Estimated by a model fitted to DFT

* trigonal SiO2(10-10) covered by TiSi2(010) [Fddd]: ML-predicted r2SCAN+rVV10 (remark: this method failed a lab check: work of separation) work of separation W_sep 2.12 J/m^2
* tetragonal ScVO4(110) covered by tetragonal TiSb2(101): ML-predicted r2SCAN+rVV10 (remark: this method failed a lab check: work of separation) work of separation W_sep 1.02 J/m^2
* trigonal PtS2(0001) covered by cubic Sc3InN(110): ML-predicted r2SCAN+rVV10 (remark: this method failed a lab check: work of separation) work of separation W_sep 2.16 J/m^2
* C2/m NbSb2(20-1) on P42/mnm SnO2(101): ML-predicted r2SCAN+rVV10 (remark: this method failed a lab check: work of separation) work of separation W_sep 1.4 J/m^2
* I-43d Cu15Si4(110) on Fm-3m Ca(110): ML-predicted r2SCAN+rVV10 work of separation W_sep 2.29 J/m^2
* cubic CdS(110) covered by cubic ZrC(100): ML-predicted r2SCAN+rVV10 (remark: this method failed a lab check: work of separation) work of separation W_sep 0.75 J/m^2
* cubic Au(111) covered by cubic PtAl(110): ML-predicted r2SCAN+rVV10 work of separation W_sep 2.63 J/m^2
* hexagonal CdS(0001)B covered by cubic Li2S(111): ML-predicted r2SCAN+rVV10 work of separation W_sep 0.88 J/m^2
* I-42m Zr3GeO8(001) on P42/mmc PtS(101): ML-predicted r2SCAN+rVV10 work of separation W_sep 1.03 J/m^2
* cubic SrN2O6(110) covered by cubic CoSi2(110): ML-predicted r2SCAN+rVV10 (remark: this method failed a lab check: work of separation) work of separation W_sep 1.31 J/m^2
* tetragonal BaZrN2(001) covered by cubic PbS(100): ML-predicted r2SCAN+rVV10 work of separation W_sep 0.96 J/m^2
* Fm-3m Pb(100) on Pmc21 ScAlN2(100) [wurtzite (11-20)]: ML-predicted r2SCAN+rVV10 (remark: this method failed a lab check: work of separation) work of separation W_sep 0.86 J/m^2